ML estimates for real and hypothetical materials:

Calculations on the Al_S–S_Al double antisite in monoclinic dialuminum trisulfide in Cc (charge: 0) with ML-r²SCAN yield a formation energy of a close antisite pair of 7.1 eV.

With ML-r²SCAN, we obtain for amorphous Pb70Mg21Mo9 oxide (remark: a learned potential made the glass) a zero-frequency dielectric constant of 19.